Estimates from a network trained on simulations (not first-principles results):

[ML-r²SCAN with HSE06 band edges] thallium indium oxide Tl₃InO₆ in R3̄, oxygen interstitial, in the growth that favours it most (remark: further charges may be stable): formation energy ΔEf with the Fermi level at the center of the bandgap = 1.87 eV